Estimates, from a fitted model

# ML-estimated elastic constant C11 [GPa]
AlRh3 | 280
HoSr4Ga8 | 100
As0.9P0.1 | 110
Nb0.87Mo0.13 | 260
F2 | 6.3
Li2YAlH8 | 75
Pt0.93Ge0.07 (space group P63/mmc) | 340
Zn3I2Cl4 | 27